Machine-learning estimates, not calculations

1. Pm-3n W(110) on Fm-3m LaH2(110): surrogate r2SCAN+rVV10 work of separation 2.24 J/m²
2. Pnma Ni2Si(101)/R-3m NaN3(01-12): surrogate r2SCAN+rVV10 (remark: this method failed a lab check: work of separation) work of separation 0.62 J/m²
3. I41/a BaWO4(112)/Pnma Ca2Sn(001): surrogate r2SCAN+rVV10 work of separation 1.08 J/m²
4. C2/m TaAs2(10-1)/Cmcm YSi(111): surrogate r2SCAN+rVV10 work of separation 1.84 J/m²
5. Fm-3m HfC(100) on Fd-3m LiZn(100): surrogate r2SCAN+rVV10 work of separation 1.68 J/m²
6. Cmcm Zr3AlN(001)/P63/mmc Ti2GaN(0001): surrogate r2SCAN+rVV10 work of separation 3.58 J/m²
7. Pm-3m Ti3InN(100)/I4/mmm MoSi2(001): surrogate r2SCAN+rVV10 work of separation 3.35 J/m²
8. Cr(110)/rock salt-type BaO(110) interface: surrogate r2SCAN+rVV10 (remark: this method failed a lab check: a work of adhesion's change between two substrates) work of separation 1.56 J/m²
9. P-3m1 Hf2N2S(0001)/P63mc AlN(0001)A: surrogate r2SCAN+rVV10 work of separation 3.48 J/m²
10. P63/mmc RhTe(10-10)/Im-3m Li(110): surrogate r2SCAN+rVV10 work of separation 1.9 J/m²
11. P63/mmc Tm(10-10)/I-42m Cu2ZnGeSe4(001): surrogate r2SCAN+rVV10 (remark: this method failed a lab check: work of separation) work of separation 2.89 J/m²
12. Ga(010)/M′-fergusonite-type YTaO4(010) interface: surrogate r2SCAN+rVV10 (remark: this method failed a lab check: a work of adhesion's change between two substrates) work of separation 0.66 J/m²
13. P63/mmc BaAgP(10-10)/Fm-3m NaF(100): surrogate r2SCAN+rVV10 work of separation 0.26 J/m²
14. Pnma IrSi(010)/F-43m BP(111)B: surrogate r2SCAN+rVV10 (remark: this method failed a lab check: work of separation) work of separation 2.82 J/m²
15. P-6m2 MoP(10-10) on P-6m2 TaN(10-11): surrogate r2SCAN+rVV10 work of separation 3.78 J/m²
16. P-3m1 Nd2O2S(0001)/Fm-3m Rb2PtCl6(111): surrogate r2SCAN+rVV10 work of separation 0.64 J/m²
17. Pt(111)/Ti-terminated Mn5Si3-type Ti5Si3(0001) interface: surrogate r2SCAN+rVV10 (remark: this method has passed no lab check, and failed one on pairs that react) work of separation 5.46 J/m²
18. Rh(111)/calcium hexaboride-type YB6(111) interface: surrogate r2SCAN+rVV10 (remark: this method has passed no lab check, and failed one on pairs that react) work of separation 3.69 J/m²
19. Fm-3m Au(100)/Pm-3m YPd3(111): surrogate r2SCAN+rVV10 work of separation 2.96 J/m²
20. Pm-3m CoAl(100)/I41/amd WB(112): surrogate r2SCAN+rVV10 work of separation 5.62 J/m²
21. P63/mmc MnSb(10-10)/P-6m2 MoP(10-11): surrogate r2SCAN+rVV10 work of separation 2.25 J/m²
22. P-42m AgIn5Se8(001)/C2/m Al2O3(100): surrogate r2SCAN+rVV10 work of separation 0.32 J/m²
23. Fm-3m HfN(100)/P-3m1 Sb2Te(0001): surrogate r2SCAN+rVV10 work of separation 1.13 J/m²
24. Pm-3m NdCd(110)/F-43m AlAs(110): surrogate r2SCAN+rVV10 (remark: this method failed a lab check: work of separation) work of separation 1.81 J/m²
25. P-6m2 WN(10-10)/Pm-3m TiIr3(100): surrogate r2SCAN+rVV10 work of separation 3.44 J/m²
26. Fd-3m HfW2(110) on P42/mnm IrO2(110): surrogate r2SCAN+rVV10 work of separation 5 J/m²
27. P63/mmc Hf2S(10-12)/I4/mmm Ca4Sb2O(001): surrogate r2SCAN+rVV10 (remark: this method failed a lab check: work of separation) work of separation 1.46 J/m²
28. Pm-3m AuZn(111)/Fd-3m SrPd2(100): surrogate r2SCAN+rVV10 work of separation 2.59 J/m²
29. Pm-3m MgAu(100) on Pnma Ni2Si(001): surrogate r2SCAN+rVV10 work of separation 2.6 J/m²
30. P21/m HfTe3(001)/Fm-3m NaI(100): surrogate r2SCAN+rVV10 (remark: this method failed a lab check: work of separation) work of separation 0.21 J/m²
31. P63/mmc Os(0001)/Im-3m Li(100): surrogate r2SCAN+rVV10 work of separation 2.82 J/m²
32. P63/mmc Tc(0001)/P3121 GaAsO4(0001): surrogate r2SCAN+rVV10 (remark: this method failed a lab check: work of separation) work of separation 1.99 J/m²